## tetragonal TaCoO4(110) surface (space group #109), from the bulk band edges
ML-hybrid DFT (HSE06) results
IP: 8.72 eV

## triclinic C14H24AuKN2O6S2(111) surface (space group #2), from the bulk band edges
ML-DFT (r2SCAN) results
IP: 5.61 eV

## orthorhombic Zn3RaBaSe5(110) surface (space group #29), from the bulk band edges
ML-r²SCAN+rVV10 results
IP: 5.12 eV

## orthorhombic CuCs2F4(001) surface (space group #64), from the bulk band edges
ML-hybrid DFT (HSE06) results
IP: 6.59 eV